Estimated by a model fitted to DFT

crystal  symmetry  case  theory  remark  result
C  Fd-3m  complex of beryllium at a carbon site and substitutional antimony on the carbon sublattice  ML-HSE06  -  pair binding energy at total charge -1 2.3 eV
θ-Al2O3  C2/m  Ca on Al's site next to Mg on Al's site  ML-HSE06  shallow levels aren't counted  +1/0 level, VBM-referenced 0.39 eV
zinc-blende GaAs  -  nearest-neighbour pair of the W_Ga substitutional defect and one Li atom in an interstitial position  surrogate HSE06  -  pair binding energy at total charge +3 -0.54 eV
cuprite Cu2O  -  Mg at a site normally held by Cu paired with a single Co interstitial at nearest-neighbour distance  ML-HSE06  shallow levels aren't counted  thermodynamic charge transition level (+1/0) from the valence band 1.23 eV
rutile GeO2  -  one W atom in place of a host Ge atom with As substituting for Ge as its nearest neighbour  estimated HSE06  -  binding energy of the complex formed via As_Ge(+1) + W_Ge(0) → As_Ge–W_Ge(+1) 0.46 eV
CdTe  -  interstitially diffusing Mn carrying total charge +3, zinc-blende  ML-estimated HSE06  -  migration enthalpy 0.8 eV
3C-SiC  F-43m  Cl on C's site next to Sc on C's site  estimated HSE06  -  reaction energy gain for Cl_C(+2) + Sc_C(-1) → Cl_C–Sc_C(+1) 1.18 eV
zinc-blende SiGe  -  Sn replacing Ge complexed with a vanadium interstitial, an ordered alloy  ML-DFT-HSE06  -  association energy for Sn(Ge)^{0} + vanadium(i)^{0} -> (Sn(Ge)–vanadium(i))^{0} (> 0 is attractive) 0.14 eV